At the ML-r2SCAN level, In₁₀Mo in C2/m shows an imaginary part of the dielectric function at 633 nm of 32.8. At the ML-r2SCAN level, Sr2Pt3GaTe4 in P-4m2 shows an imaginary part of the dielectric function at 633 nm of 11.6. According to ML-r2SCAN, Cu₆NiRu₅ in Immm has an imaginary part of the dielectric function at 633 nm of 28.2. At the ML-r2SCAN level, SrNiAuGe₂ in P4/nmm shows an imaginary part of the dielectric function at 633 nm of 13.0. According to ML-r2SCAN, Ca₂Rh₃NbSn₄ in P4̄m2 has an imaginary part of the dielectric function at 633 nm of 15.0. According to ML-r2SCAN, Nb₂V₈Mo₃W₆ in P6₃mc has an imaginary part of the dielectric function at 633 nm of 33.1. According to ML-r2SCAN, LaGaFe₄CuBi in Pmma has an imaginary part of the dielectric function at 633 nm of 19.8. According to ML-r2SCAN, Na2Y2Hg3 in I4/mmm has an imaginary part of the dielectric function at 633 nm of 13.2. At the ML-r2SCAN level, Tb3Mn4Ge6Pt2 in P42/nnm shows an imaginary part of the dielectric function at 633 nm of 18.0. At the ML-r2SCAN level, LiMg in I4₁/amd shows an imaginary part of the dielectric function at 633 nm of 7.1. At the ML-r2SCAN level, La₂Mn₃Ga₄Cu₂ in P6₃/mmc shows an imaginary part of the dielectric function at 633 nm of 20.2. According to ML-r2SCAN, Zr4C2SbTe in P-6m2 has an imaginary part of the dielectric function at 633 nm of 15.4.